# Estimates from a network trained on simulations for possibly hypothetical materials

At the ML-r²SCAN level, TaIr on In2AsP(110) shows an interface energy per unit area of 1.02 J/m^2.
At the ML-r²SCAN level, the ZnO(000-1)–HfSi2 interface shows an interface energy per unit area of -3.13 J/m^2.
At the ML-r²SCAN level, the CdSe(0001)–TaRu interface shows an interface energy per unit area of 0.47 J/m^2.
At the ML-r²SCAN level, the InGaP2(110)–Nb interface shows an interface energy per unit area of -0.58 J/m^2.